Within ML-HSE06, a nickel atom occupying a copper lattice site ($\mathrm{Ni_{Cu}}$) in monoclinic ErCuS$_{2}$ (#14) (remark: further charges may be stable; 4f levels left out) is found to have a charge-state transition level (0/+1) referenced to the VBM of 0.69 eV.
A samarium substitutional on aluminum in κ-Al2O3 was studied in ML-DD-RSH-CAM (remark: further charges may be stable; 4f levels left out), where its charge-state transition level (0/+1) referenced to the VBM equals 2.01 eV.
Within ML-HSE06, interstitial H in PdSeO3 (C2/m) (remark: further charges may be stable) is found to have a charge-state transition level (0/+1) referenced to the VBM of 1.46 eV.
An antimony atom occupying an oxygen lattice site ($\mathrm{Sb_{O}}$) in Rh2O3(II)-type In$_{2}$O$_{3}$ was studied in ML-r2SCAN with HSE06 band edges (remark: further charges may be stable), where its charge-state transition level (0/+1) referenced to the VBM equals 2.37 eV.
Within ML-HSE06, a dysprosium atom occupying a barium lattice site ($\mathrm{Dy_{Ba}}$) in tetragonal Na$_{2}$BaTa$_{2}$O$_{7}$ (#139) (remark: further charges may be stable; 4f levels left out) is found to have a charge-state transition level (0/+1) referenced to the VBM of 3.91 eV.
A native oxygen interstitial ($\mathrm{O_{i}}$) in triclinic AgPO$_{3}$ (#2) was studied in ML-r2SCAN with HSE06 band edges (remark: further charges may be stable), where its charge-state transition level (0/+1) referenced to the VBM equals 0.75 eV.
A bromine atom occupying an oxygen lattice site ($\mathrm{Br_{O}}$) in hexagonal BeO (#186) was studied in ML-r2SCAN with HSE06 band edges (remark: further charges may be stable), where its charge-state transition level (0/+1) referenced to the VBM equals 7.50 eV.
Within ML-HSE06, Co on Mg's site in MgTe (F-43m) (remark: further charges may be stable) is found to have a charge-state transition level (0/+1) referenced to the VBM of 0.02 eV.